# Predictions of a model fitted to DFT for possibly hypothetical materials (not calculations)

At the ML-r²SCAN+rVV10 level, amorphous (HfO2)0.726(La2O3)0.197(Al2O3)0.076 (remark: a learned potential made the glass) shows an energy of formation of -3.71 eV/atom.
According to ML-r²SCAN+rVV10, amorphous Si36Te12Se44S8 (at.%) (remark: a learned potential made the glass) has an energy of formation of -0.29 eV/atom.
At the ML-r²SCAN+rVV10 level, amorphous Zr66Ni18N16 (at.%, density 2.033 g/cm³) (remark: a learned potential made the glass) shows an energy of formation of -0.62 eV/atom.
According to ML-r²SCAN+rVV10, amorphous Ga2O3–P2O5–SrO (73.1 mol% Ga2O3, 19.2 mol% P2O5, 7.7 mol% SrO) (remark: a learned potential made the glass) has an energy of formation of -2.17 eV/atom.
At the ML-r²SCAN+rVV10 level, amorphous HfO2–Y2O3–Al2O3 (89.5 mol% HfO2, 8.3 mol% Y2O3, 2.2 mol% Al2O3) (remark: a learned potential made the glass) shows an energy of formation of -3.75 eV/atom.
At the ML-r²SCAN+rVV10 level, amorphous As64Zn25In11 oxide (remark: a learned potential made the glass) shows an energy of formation of -1.63 eV/atom.
At the ML-r²SCAN+rVV10 level, amorphous Zn62Si33B5 oxide (remark: a learned potential made the glass) shows an energy of formation of -2.20 eV/atom.
At the ML-r²SCAN+rVV10 level, amorphous (ZnO)0.701(Ga2O3)0.24(Al2O3)0.058 (remark: a learned potential made the glass) shows an energy of formation of -1.90 eV/atom.
At the ML-r²SCAN+rVV10 level, amorphous B15As7Se78 (remark: a learned potential made the glass) shows an energy of formation of -0.10 eV/atom.
According to ML-r²SCAN+rVV10, amorphous (TiO2)0.795(Ta2O5)0.205 (remark: a learned potential made the glass) has an energy of formation of -3.19 eV/atom.
At the ML-r²SCAN+rVV10 level, amorphous (TiO2)0.78(Na2O)0.099(HfO2)0.121 (remark: a learned potential made the glass) shows an energy of formation of -3.27 eV/atom.
At the ML-r²SCAN level, amorphous Ni56P21Co11Lu12 (remark: a learned potential made the glass) shows an energy of formation of -0.50 eV/atom.
According to ML-r²SCAN+rVV10, amorphous Ge15Sb14Te16S55 (at.%) (remark: a learned potential made the glass) has an energy of formation of -0.16 eV/atom.
According to ML-r²SCAN+rVV10, amorphous Al0.69Hf0.17Si0.14O1.06N0.39 (remark: a learned potential made the glass) has an energy of formation of -2.71 eV/atom.
According to ML-r²SCAN+rVV10, amorphous Sb48P14S19Te19 (remark: a learned potential made the glass) has an energy of formation of 0.01 eV/atom.
According to ML-r²SCAN+rVV10, amorphous Ni38Hf38Ta24 oxide (remark: a learned potential made the glass) has an energy of formation of -3.00 eV/atom.
At the ML-r²SCAN level, amorphous Ni54Mo24B22 (at.%) (remark: a learned potential made the glass) shows an energy of formation of -0.04 eV/atom.
At the ML-r²SCAN+rVV10 level, amorphous Si69Hf31 oxide (remark: a learned potential made the glass) shows an energy of formation of -3.16 eV/atom.
According to ML-r²SCAN+rVV10, amorphous (SiO2)0.5(B2O3)0.152(MgO)0.28(Al2O3)0.067 (remark: a learned potential made the glass) has an energy of formation of -2.89 eV/atom.
According to ML-r²SCAN+rVV10, amorphous Ge17P11Se72 (at.%) (remark: a learned potential made the glass) has an energy of formation of -0.08 eV/atom.
According to ML-r²SCAN+rVV10, amorphous Au32As15Se53 (remark: a learned potential made the glass) has an energy of formation of -0.11 eV/atom.
According to ML-r²SCAN+rVV10, amorphous Si32B37O6H25 (at.%, density 2.759 g/cm³) (remark: a learned potential made the glass) has an energy of formation of 0.07 eV/atom.
At the ML-r²SCAN+rVV10 level, amorphous PO0.54N1.31 (remark: a learned potential made the glass) shows an energy of formation of -1.22 eV/atom.
According to ML-r²SCAN+rVV10, amorphous Si0.69Ca0.16Al0.15O0.77N0.66 (remark: a learned potential made the glass) has an energy of formation of -2.16 eV/atom.
At the ML-r²SCAN level, amorphous W53Cu7B40 (at.%) (remark: a learned potential made the glass) shows an energy of formation of 0.08 eV/atom.
At the ML-r²SCAN+rVV10 level, amorphous Si56Te44 (remark: a learned potential made the glass) shows an energy of formation of 0.08 eV/atom.
According to ML-r²SCAN+rVV10, amorphous (MgO)0.567(ZnO)0.322(Ga2O3)0.111 (remark: a learned potential made the glass) has an energy of formation of -2.28 eV/atom.
At the ML-r²SCAN+rVV10 level, amorphous (ZrO2)0.452(SiO2)0.312(P2O5)0.075(ZnO)0.161 (remark: a learned potential made the glass) shows an energy of formation of -3.04 eV/atom.
According to ML-r²SCAN+rVV10, amorphous (SiO2)0.497(GeO2)0.398(P2O5)0.105 (remark: a learned potential made the glass) has an energy of formation of -2.37 eV/atom.
At the ML-r²SCAN+rVV10 level, amorphous Si68Hf32 oxide (remark: a learned potential made the glass) shows an energy of formation of -3.16 eV/atom.
According to ML-r²SCAN+rVV10, amorphous Nb54H46 at 2.273 g/cm³ (remark: a learned potential made the glass) has an energy of formation of -0.07 eV/atom.
At the ML-r²SCAN+rVV10 level, amorphous SiO2–Al2O3–P2O5 (91.9 mol% SiO2, 5.4 mol% Al2O3, 2.7 mol% P2O5) (remark: a learned potential made the glass) shows an energy of formation of -2.94 eV/atom.